Estimated by a model fitted to DFT

Crystal & Functional & Remark & Result \\
\hline
Mo$_3$Si(100) with an Ir(100) overlayer & estimated r2SCAN+rVV10 & - & work of interfacial separation 5.45 J/m² \\
Ga$_2$AsP(112) [zincblende (110)] with a SnS$_2$(0001) overlayer & estimated r2SCAN+rVV10 & - & work of interfacial separation 0.21 J/m² \\
Al(001)/rock salt-structured ZrN(001) & estimated r2SCAN+rVV10 & this method has passed no lab check, and failed one on pairs that react & work of separation (WoS) 1.84 J/m² \\
Cu$_2$GeSe$_3$(010) with a VRh$_3$(110) overlayer & estimated r2SCAN+rVV10 & this method failed a lab check: work of separation & work of interfacial separation 3.28 J/m² \\
bcc W(110) with a Nb$_2$Se(100) overlayer & estimated r2SCAN+rVV10 & - & work of interfacial separation 3.23 J/m² \\
Ta$_3$N$_5$(110) with a HfMo$_2$(100) overlayer & estimated r2SCAN+rVV10 & this method failed a lab check: work of separation & work of interfacial separation 3.74 J/m² \\
SnO(001) with a Cu$_3$NbS$_4$(100) overlayer & estimated r2SCAN+rVV10 & - & work of interfacial separation 0.7 J/m² \\
RbTmS$_2$(10$\bar{1}$4) with a FePt(101) overlayer & estimated r2SCAN+rVV10 & this method failed a lab check: work of separation & work of interfacial separation 1.36 J/m² \\
Ca$_3$VN$_3$(010) with a fcc Co(111) overlayer & estimated r2SCAN+rVV10 & this method failed a lab check: work of separation & work of interfacial separation 1.32 J/m² \\
TiO$_2$(101) (P4$_2$/mnm) with a PtSi(011) overlayer & estimated r2SCAN+rVV10 & this method failed a lab check: work of separation & work of interfacial separation 1.55 J/m² \\
I41md NbP(101) on P63/mmc Ti2GaN(10-10) & estimated r2SCAN+rVV10 & - & work of interfacial separation 2.28 J/m² \\
SnTe(100) with a MoC(10$\bar{1}$0) overlayer & estimated r2SCAN+rVV10 & this method failed a lab check: work of separation & work of interfacial separation 1.25 J/m² \\